Learned estimates of DFT results for known or invented materials (not simulated directly):

According to ML-r2SCAN, HfCr5C4 in C2/m, monoclinic has a formation energy from the elements of -0.10 eV atom⁻¹.

According to ML-r2SCAN+rVV10, Lu3HfNbBiSe6 in Pc, monoclinic has a formation energy from the elements of -1.50 eV atom⁻¹.